{"formula": "TiAl(101)–CaF2(111) (fluorite type) interface", "xc": "ML-r2SCAN+rVV10 with HSE06 band edges", "n-SBH [eV]": 2.81}
{"formula": "Fe2O3", "sg": "Pbcn", "case": "interstitial H", "xc": "ML-HSE06", "remark": "further charges may be stable", "trap level Et − Ev (0/+1) [eV]": 2.95}
{"formula": "bilayer SnSb2Te4", "xc": "ML-r2SCAN+rVV10", "remark": "this method failed a lab check", "W_sep [J m-2]": 0.326}
{"formula": "PtGe32Si31", "sg": "P-43m, no. 215", "xc": "ML-r2SCAN", "ΔEf [eV/atom]": 0.04}